These calculated values have been blurred a little, so none is exact.

For reference, the approximate HSE06 with spin–orbit coupling E$_{seg}$ relative to the bulk for S substituting for Si in atomic layer 2 of the interface between amorphous Co$_{0.50}$Si$_{0.50}$ and Si (site 4, coordinated by 1 Co and 4 Si, sample 2) is about -1.73 eV.
For substitutional P on Ge site 4 (2 Ti, 3 Ge and 1 Si neighbors) in the amorphous Ti$_{0.33}$(Si,Ge)0.67 contact film on Si$_{0.5}$Ge$_{0.5}$ (sample 4), the E$_{seg}$ relative to the bulk expected from approximate r²SCAN (VASP, relaxed) is about -0.71 eV.
Method: approximate r²SCAN (VASP, relaxed); property: E$_{seg}$ relative to the bulk; structure: B_Si at the a-Zr$_{0.50}$Si$_{0.50}$/Si contact (plane 4, site 1, 4 Si neighbours, sample 3); value: about -0.27 eV.
With approximate r²SCAN (VASP, relaxed, force limit: 0.01), the E$_{seg}$ relative to the bulk for Ga_Si at the a-Ti$_{0.50}$(Si,Ge)0.50/Si$_{0.5}$Ge$_{0.5}$ contact (sample 14, plane 4, site 1, neighbours: 2 Ge, 2 Si) is about 0.0 eV.
Note that the approximate r²SCAN (VASP, relaxed, k points: 3) E$_{seg}$ relative to the bulk for substitutional Ga on Si site 1 (2 Ge and 2 Si neighbours) in plane 2 of the a-Ti$_{0.50}$(Si,Ge)0.50/Si$_{0.5}$Ge$_{0.5}$ contact (wide sample 7) is -0.5 eV.
Q: What is the approximate HSE06 with spin–orbit coupling E$_{seg}$ relative to the bulk for P substituting for Si in atomic layer 1 of the interface between amorphous Pt$_{0.50}$Si$_{0.50}$ and Si (site 1, coordinated by 2 Pt and 2 Si, sample 2)? A: -0.67 eV.
We report the approximate r²SCAN (VASP, unrelaxed) E$_{seg}$ relative to the bulk for a-Ti$_{0.50}$Ge$_{0.50}$/Ge contact sample 1 with interstitial As in the film (site 1, neighbors: 3 Ti, 5 Ge) as about 0.3 eV.
If you need the E$_{seg}$ relative to the bulk for Sn_Si at the a-Hf$_{0.50}$Si$_{0.50}$/Si contact (plane 4, site 1, 4 Si neighbours, sample 2), approximate r²SCAN (Ansatz, on VASP's structure, spin orbit: False) gives about 0.03 eV.
